Surrogate-model predictions

film of P6222 TaGe2(10-11) on Fm-3m Al(111) | surrogate r²SCAN+rVV10 | work of separation 2.3 J/m²
film of Fm-3m DyH2(111) on I4/mmm TiH2(101) | surrogate r²SCAN+rVV10 | work of separation 1.66 J/m²
film of Pm-3m YAg(110) on Im-3m Mo(110) | surrogate r²SCAN+rVV10 | work of separation 3.17 J/m²
Pb-terminated tetragonal perovskite-type PbTiO3(100)–Cu(001) interface | surrogate r²SCAN+rVV10 (remark: this method failed a lab check: a work of adhesion's change between two substrates) | work of separation 0.86 J/m²
film of P63mc Ru7B3(0001) on Fm-3m BaF2(111) | surrogate r²SCAN+rVV10 (remark: this method failed a lab check: work of separation) | work of separation 1.02 J/m²
film of C2/m TaSb2(10-1) on Fm-3m Ir(111) | surrogate r²SCAN+rVV10 | work of separation 2.6 J/m²
film of R-3m KDyS2(10-14) on P3121 Te(10-10) | surrogate r²SCAN+rVV10 | work of separation 0.36 J/m²
film of P6/mmm FeSn(10-10) on P4mm BaTiO3(210) | surrogate r²SCAN+rVV10 (remark: this method failed a lab check: work of separation) | work of separation 1.07 J/m²